Surrogate-model predictions

Task: estimate the ML-estimated HSE06 result for C on O's site next to interstitial Co in rutile GeO2 (space group P42/mnm) (remark: shallow levels aren't counted).
Answer: transition level above valence band (+2/+1) 1.47 eV

Q: What does ML-estimated HSE06 give for the K–Si complex (K(Al)–Si(Al)) in alpha-Al2O3 (space group R-3c)?
A: The binding energy (positive if they attract) (K_Al(0) + Si_Al(+1) → K_Al–Si_Al(+1)) is 0.68 eV.

Task: estimate the ML-HSE06 result for S on O's site next to Ta on Hf's site in HfO2 (space group Pca21).
Answer: binding energy (positive if they attract) (Fermi level at the conduction band's bottom) 0.75 eV

Task: estimate the ML-HSE06 result for Sn on B's site next to interstitial B in h-BN (space group P63/mmc).
Answer: binding energy (positive if they attract) (Fermi level at the valence band's top) -1 eV

Task: estimate the ML-predicted r2SCAN result for Ta migration by the vacancy mechanism in BAs (space group F-43m) (zinc-blende, on B's site, paired with a vacancy of B, charge -2).
Answer: migration barrier 3.56 eV

Q: What does ML-estimated HSE06 give for Mg on In's site next to interstitial Cu in bixbyite In2O3 (space group Ia-3) (remark: shallow levels aren't counted)?
A: The transition level above valence band (+1/0) is 2.01 eV.

Task: estimate the ML-estimated HSE06 result for interstitial Ba diffusion in anatase TiO2 (q=+2).
Answer: migration barrier 1.11 eV

Task: estimate the ML-estimated HSE06 result for Li on Zr's site next to Si on Zr's site in monoclinic ZrO2 (space group P21/c).
Answer: binding energy (positive if they attract) (between neutral defects) 1.12 eV